ML-r²SCAN gives a neutral strontium-site vacancy (VSr) in Sr2Pd2Al (C2/c) (Sr-rich conditions) a defect formation energy of 2.0 eV.

ML-r²SCAN+rVV10 gives a neutral copper-site vacancy (VCu) in CsCuSeS3 (P213) (Cu-rich conditions) a defect formation energy of 1.3 eV.